Estimates from a network trained on simulations (not simulated directly):

At the ML-r²SCAN on a learned potential's paths level, Ta migration by the vacancy mechanism in Hf3TaSb4 in R3 (path: the easiest) shows a diffusion barrier of 2.85 eV.
According to ML-r²SCAN+rVV10, a-Ge0.41S0.32Sb0.2Si0.07 (remark: a learned potential made the glass) has a formation energy E_f of -0.11 eV/atom.
At the ML-DFT (PBEsol) level, SAgBe2 in Fm-3m shows a room-temperature resistivity of 17.5 uOhm cm.
According to ML-r2SCAN meta-GGA, the a-SiO2/a-HfO2 interface with Be–Ce oxide interlayer (cation ratio 75:25) (remark: a learned potential made the glass; this method failed a lab check; the HfO2 is largely crystalline) has a V_t shift of -0.150 V.
According to ML-r2SCAN meta-GGA, crystalline Cu3Ta/a-Al2O3, interfacial oxygen 4.5 nm⁻² (remark: a learned potential made the glass; this method failed a lab check) has an effective work function of 4.63 eV.
At the ML-r²SCAN+U and HSE06 level, MnZrSnO6 in Pbca shows an ε(0) of 20.5.
At the ML-DFT (PBEsol) level, Zn3Cu4SnRu2 in Pm shows a shear modulus of 53 GPa.
At the ML-r²SCAN+rVV10 level, Rb2LiCl3 in Cmcm shows a hole effective mass m_p* of 4.2 m_0.
At the ML-r²SCAN+rVV10 with HSE06 band edges level, the tetragonal InGaSb2(100) [zincblende (110)]/cubic Si(110) interface, coincidence cell 2 shows a VBO (InGaSb2 relative to Si) of 0.29 eV.
At the ML-r²SCAN+rVV10 with HSE06 band edges level, a Sr vacancy in BaSr2In2As4 in C2/m (remark: further charges may be stable) shows an acceptor level (0/-1) above E_v of 0.03 eV.
At the ML-r²SCAN+rVV10 level, amorphous Al85Mg15 oxide (remark: a learned potential made the glass) shows a Young's modulus (Y) of 151 GPa.
At the ML-DD-RSH-CAM with spin-orbit coupling level, Li2HgS2 in I4/mmm shows an estimated electronic band gap of 3.62 eV.